Estimates, from a fitted model

For each compound: ML-estimated bandgap [electron volts]; ML-estimated thermal conductivity [W/(m K)]
Sr2Cd0.02Zn0.98P2: 1.7, 1.9
CdPTe3: 1.5, 0.9
GaSb0.76As0.24: 0.66, 11
KGaSn2Se6: 2.0, 0.72
Dy2.7Nd0.3NbO7: 3.8, 0.9
Na0.7K0.3ZnP: 1.7, 2.9
Cu6PSe5O: 1.4, 0.75
Se6.97Cd2P2S0.03: 2.2, 1.0
Ru0.99Pd0.01S1.96: 1.3, 19
YbFe4H3W3N9: 0.9, 5.4
GaAs0.98N0.02: 1.3, 19
Fe2Si4Cu2O13: 2.6, 4.8
CdMnNa2O4: 1.8, 2.4
Tl2SBr6: 2.2, 0.51
BSe14: 1.9, 0.9
AgK2SbBr6: 2.2, 0.39
Cd0.3In0.7Sb0.8Te0.2: 0.41, 2.6
Li3Er2RbTe5: 1.6, 0.9
ZnB2F8: 9.3, 2.6
NbRb3Se4: 2.5, 0.79
Ir0.9Rh0.1Br3: 1.6, 1.7
Li2SrGeS3.8Se0.2: 3.5, 1.9
As0.1P0.9: 0.39, 9
AgNbSrRb2S5: 2.4, 0.63